compound; symmetry; theory; predicted band gap [eV]
Sr2Co(SO3)3; P-1, No. 2; ML-HSE06 hybrid DFT; 4.37
Ag2CdF4; Cmmm, No. 65; ML-HSE06 hybrid DFT; 2.26
BaY2SnSe6; C2/m; ML-HSE06 hybrid DFT; 1.40
BaMgSn2Se6; Ama2, No. 40; ML-HSE06 hybrid DFT; 2.35